## Ca3Ga2P4 in C2/c
ML-HSE results
electronic dielectric constant: 8.3

## LaCu7MoO11 in Cc
ML-HSE results
electronic dielectric constant: 6.06

## Cu2ZrSe2S in P-4
ML-r²SCAN results
electronic dielectric constant: 8.2

## Fr3Ga2F9 in Imm2
ML-r²SCAN results
electronic dielectric constant: 2.27

## Li4YLuI2O8 in Cmcm
ML-HSE results
electronic dielectric constant: 3.77

## Ba2CoO3 in C2/c
ML-r²SCAN+U and HSE06 results
electronic dielectric constant: 4.06

## Mn(SeO4)2 in C2/m
ML-HSE results
electronic dielectric constant: 3.43

## LiYTe2 in I-42d
ML-r²SCAN results
r2SCAN high-frequency relative permittivity: 5.33

## CuAlTeSe in I2_12_12_1
ML-r²SCAN results
r2SCAN high-frequency relative permittivity: 7.85

## Li8MnO6 in P2_1
ML-HSE results
electronic dielectric constant: 3.27

## CuMnGaSe3 in I-42d
ML-HSE results
electronic dielectric constant: 6.77

## HgSc(CO3)2 in P-1
ML-r²SCAN and PBEsol+U results
electronic dielectric constant: 3.84

## OsBeGe in Fdd2
ML-r²SCAN results
r2SCAN high-frequency relative permittivity: 19.7

## GePbO4 in P2/c
ML-r²SCAN results
electronic dielectric constant: 5.94

## YInO3 in Pnma
ML-HSE results
electronic dielectric constant: 4.04

## β-MnTe2O5
ML-r²SCAN results
r2SCAN high-frequency relative permittivity: 4.47